Estimates, from a fitted model

For each compound: ML-estimated electron affinity χ [eV]; ML-estimated bulk modulus [GPa]
C₄I₂N₄Na₂Pt = 2.91, 15
Cs4I3Cl = 0.58, 14
NdP₂ = 3.76, 76
AuK = 2.02, 20
SrCu2SnTe4 = 4.15, 34
C₃I₃LiMn₄N₆ = 2.79, 37
ScI₂.₉₈Cl₀.₀₂ = 3.84, 14
Mn1.34Sn0.66N2 = 3.54, 140